Estimates for ideal, clean interfaces

formula  functional  remark  work of separation [J/m²]
P-6m2 ZrTe(11-20) on Fm-3m CaS(100)  ML-predicted r2SCAN+rVV10  this method failed a lab check: work of separation  0.63